Estimates, from a fitted model

# ML-estimated forbidden gap [eV]; ML-estimated dielectric constant ε_∞; ML-estimated bulk modulus [gigapascals]; ML-estimated Debye temperature [K]; ML-estimated hardness [GPa]
CaCr0.6Co0.4F5, 3.60, 2.2, 66, 406, 3.92
LiTiAg3O4, 2.29, 4.8, 81, 250, 3.23
H8IrBr4.2N2Cl1.8, 2.22, 3.5, 15.5, 186, 0.97
C2/m VPS4, 1.31, 6.6, 25.1, 259, 2.78
BaW4S10, 0.88, 11, 56, 248, 4.58
RbSnAsSe5, 1.58, 6.6, 17.4, 156, 1.03
Cs0.2Ba2Tl0.8H7O7, 3.61, 3.0, 35.4, 259, 1.40
AsOsSe, 0.99, 16, 154, 392, 9.3
RbTi0.28W1.72O6, 3.30, 4.1, 80, 313, 4.89
CaYCuS3, 2.57, 5.9, 64, 323, 2.89
Ba2NdTaO6, 4.36, 4.4, 139, 355, 6.4
R3m In0.2Ga0.9As0.8P0.1, 1.24, 11, 71, 310, 5.5
Sr1.99Ca0.01NiWO6, 3.18, 4.3, 153, 420, 8.1
Rb1.97N0.03H0.48TeCl6, 2.60, 3.4, 14.2, 155, 0.77
CuGa0.08Tb0.92Te2, 0.84, 11, 51, 209, 2.01
Si0.1TeSn0.9, 0.33, 38, 35.6, 186, 0.73
Fm-3m Cr0.62Mn0.38S, 1.47, 9, 71, 335, 3.03
Ga0.9Hg0.1Sb0.8Te0.2, 0.71, 14, 54, 233, 3.41
TlSb(GeS3)2, 2.24, 6.8, 21.8, 196, 1.27
KNd2H2ClO8, 5.97, 2.9, 63, 332, 2.49
SiPPt, 0.85, 19, 180, 427, 10.8
YFe2BrO4, 1.68, 4.9, 92, 376, 5.2
Ba2Fe2PbO7, 1.65, 5.2, 119, 358, 5.8
Sc(ClO3)3, 6.59, 2.8, 23.0, 289, 2.01